# A fitted model's guesses (not calculations)

[ML-DFT-HSE06] triclinic C2H3CsN8O2 (space group P-1, triclinic): linear birefringence = 0.316